| crystal | functional | remark | estimated E_Tauc [eV] |
|---|---|---|---|
| a-Ge₂₄Te₂₆S₂₄Si₂₆ | ML-r2SCAN with HSE06's shift | a learned potential made the glass; this method failed a lab check | 1.0 |
| amorphous 57MgO–38ZnO–5SiO₂ (mol%) | ML-r2SCAN with HSE06's shift | a learned potential made the glass; this method failed a lab check | 3.2 |
| amorphous 94.2SiO₂–5.8B₂O₃ (mol%) | ML-r2SCAN with HSE06's shift | a learned potential made the glass; this method failed a lab check | 8.2 |
| a-In₂₄Ge₉Te₅₃Se₁₄ | ML-r2SCAN with HSE06's shift | a learned potential made the glass; this method failed a lab check | 0.8 |
| amorphous Si95Ni5 oxynitride with 43% N | ML-r2SCAN with HSE06's shift | a learned potential made the glass; this method failed a lab check | 4.5 |
| a-As₅₈Sn₄Te₃₈ | ML-r2SCAN with HSE06's shift | a learned potential made the glass; this method failed a lab check | 0.6 |
| amorphous As16Zr5Sb6Te73 | ML-r2SCAN with HSE06's shift | a learned potential made the glass; this method failed a lab check | 0.6 |
| a-Ge₄₈Si₁₉Se₃₃ | ML-r2SCAN with HSE06's shift | a learned potential made the glass; this method failed a lab check | 0.8 |
| a-Ta₀.₈₆Y₀.₁₄O₀.₉₄₄N₀.₉₄₄ | ML-r2SCAN with HSE06's shift | a learned potential made the glass; this method failed a lab check | 3.2 |
| amorphous 69.5Ta₂O₅–15.3HfO₂–15.3SrO (mol%) | ML-r2SCAN with HSE06's shift | a learned potential made the glass; this method failed a lab check | 4.7 |
| amorphous Si88Sr12 oxynitride with 25% N | ML-r2SCAN with HSE06's shift | a learned potential made the glass; this method failed a lab check | 5.5 |
| a-Ge₃₁Se₅₅Te₁₄ | ML-r2SCAN with HSE06's shift | a learned potential made the glass; this method failed a lab check | 1.2 |